Estimates for ideal, clean interfaces

Calculations on RuAl (110) on top of Nb (110) with surrogate r²SCAN+rVV10 yield a work of separation of 4.74 J/m².